Estimated by a model fitted to DFT

Within ML-estimated r²SCAN+rVV10, A15 Nb3Au (111)/hexagonal Ti (0001) is found to have a work of separation per unit area of 4.21 J/m^2. Within ML-estimated r²SCAN+rVV10, Fm-3m Fe3Al(111) on Fd-3m LuIr2(111) is found to have a work of separation per unit area of 4.29 J/m^2. Within ML-estimated r²SCAN+rVV10, cubic ScAl3 (100)/cubic LaSe (100) is found to have a work of separation per unit area of 1.3 J/m^2. Within ML-estimated r²SCAN+rVV10, Im-3m Mo(110) on R-3m Bi(01-12) is found to have a work of separation per unit area of 2.67 J/m^2. Within ML-estimated r²SCAN+rVV10, hexagonal Zr (0001)/tetragonal Sr2TiO4 (110) (remark: this method failed a lab check: work of separation) is found to have a work of separation per unit area of 2.19 J/m^2. Within ML-estimated r²SCAN+rVV10, body-centered tetragonal Pa (110)/tetragonal CuAlS2 (101) (remark: this method failed a lab check: work of separation) is found to have a work of separation per unit area of 2.17 J/m^2. L12 VRh3 (111)/cubic NiAl (111) was studied in ML-estimated r²SCAN+rVV10, where its work of separation per unit area equals 4.19 J/m^2. Within ML-estimated r²SCAN+rVV10, Pm-3m ScPd3(111) on P-3m1 ZrS2(0001) (remark: this method failed a lab check: work of separation) is found to have a work of separation per unit area of 1.37 J/m^2. Within ML-estimated r²SCAN+rVV10, trigonal IrGe4 (0001)/trigonal SrMg2N2 (0001) (remark: this method failed a lab check: work of separation) is found to have a work of separation per unit area of 1.77 J/m^2. Within ML-estimated r²SCAN+rVV10, a film of Pd (111) on Ti-terminated Ti3SiC2 (0001) (remark: this method has passed no lab check, and failed one on pairs that react) is found to have an interface separation energy of 5.64 J/m^2. Within ML-estimated r²SCAN+rVV10, cubic CsPbF3 (100)/Nowotny–Juza LiZnN (100) is found to have a work of separation per unit area of 0.97 J/m^2. Within ML-estimated r²SCAN+rVV10, a film of Ce (111) on Mo5Si3 (101) (remark: this method has passed no lab check, and failed one on pairs that react) is found to have an interface separation energy of 3.41 J/m^2. Within ML-estimated r²SCAN+rVV10, a film of Sc (0001) on B-terminated VB2 (0001) (remark: this method has passed no lab check, and failed one on pairs that react) is found to have an interface separation energy of 5.77 J/m^2. GdFeO3-type SrRuO3 (100)/cubic BaF2 (110) was studied in ML-estimated r²SCAN+rVV10 (remark: this method failed a lab check: work of separation), where its work of separation per unit area equals 0.72 J/m^2. Within ML-estimated r²SCAN+rVV10, CsCl-type TiRe (100)/β-Li3Sb (100) (remark: this method failed a lab check: work of separation) is found to have a work of separation per unit area of 2.32 J/m^2. Within ML-estimated r²SCAN+rVV10, cubic NiMnSb (111)/rhombohedral Ti5Al2C3 (0001) is found to have a work of separation per unit area of 3.41 J/m^2. cubic YPd3 (111)/face-centered cubic Au (110) was studied in ML-estimated r²SCAN+rVV10, where its work of separation per unit area equals 2.76 J/m^2. Pnnm Pd2B(101) on P63/mmc Hf2S(10-10) was studied in ML-estimated r²SCAN+rVV10, where its work of separation per unit area equals 2.77 J/m^2. P63/mmc Os(0001) on I4/mcm W2B(211) was studied in ML-estimated r²SCAN+rVV10, where its work of separation per unit area equals 5.87 J/m^2. Within ML-estimated r²SCAN+rVV10, cubic Co2MnSi (110)/cubic BaZrO3 (100) (remark: this method failed a lab check: work of separation) is found to have a work of separation per unit area of 1.14 J/m^2. Within ML-estimated r²SCAN+rVV10, CrB-type NiB (110)/rhombohedral RbLuSe2 (0001) (remark: this method failed a lab check: work of separation) is found to have a work of separation per unit area of 0.52 J/m^2. hexagonal Mg (0001)/tetragonal Co2B (110) was studied in ML-estimated r²SCAN+rVV10, where its work of separation per unit area equals 2.99 J/m^2. F-43m ZnTe(111)A on R-3m La2GeI2(0001) was studied in ML-estimated r²SCAN+rVV10, where its work of separation per unit area equals 0.22 J/m^2. hexagonal TaS2 (0001)/hexagonal SrPd5 (11-21) was studied in ML-estimated r²SCAN+rVV10, where its work of separation per unit area equals 1.77 J/m^2. WC-type ZrTe (11-20)/rutile-type IrO2 (110) was studied in ML-estimated r²SCAN+rVV10, where its work of separation per unit area equals 3.71 J/m^2. cubic CoSi (100)/cuprite Cu2O (110) was studied in ML-estimated r²SCAN+rVV10 (remark: this method failed a lab check: work of separation), where its work of separation per unit area equals 2.1 J/m^2. Within ML-estimated r²SCAN+rVV10, orthorhombic YCuS2 (001)/cubic ThO2 (111) is found to have a work of separation per unit area of 0.64 J/m^2. Within ML-estimated r²SCAN+rVV10, F-43m InP(110) on Cmc21 Sr2Nb2O7(010) is found to have a work of separation per unit area of 0.82 J/m^2. Within ML-estimated r²SCAN+rVV10, Cu3Au-type HfIr3 (100)/B32 LiGa (100) is found to have a work of separation per unit area of 4.03 J/m^2. Within ML-estimated r²SCAN+rVV10, α-Ti3AlC2 (0001)/orthorhombic Ge2ON2 (010) (remark: this method failed a lab check: work of separation) is found to have a work of separation per unit area of 4.88 J/m^2. face-centered cubic Th (100)/orthorhombic SrCaSn (100) was studied in ML-estimated r²SCAN+rVV10 (remark: this method failed a lab check: work of separation), where its work of separation per unit area equals 0.97 J/m^2. K2NiF4-type Ba2ZrS4 (001)/cubic SnTe (110) was studied in ML-estimated r²SCAN+rVV10, where its work of separation per unit area equals 0.45 J/m^2.